Properties predicted by machine learning:

a-SiMgOxNy (Si:Mg = 60:40, O:N = 60:40) by ML-HSE06 (remark: a learned potential made the glass) -> predicted E_g (with band tails) 4.2 eV
a-Te0.76Y0.24O1.88 by ML-r²SCAN (remark: a learned potential made the glass) -> predicted E_g (with band tails) 2.6 eV